| compound | theory | remark | formation energy [eV/atom] |
|---|---|---|---|
| amorphous Co75P14Nb11 | ML-DFT (r2SCAN) | a learned potential made the glass | -0.09 |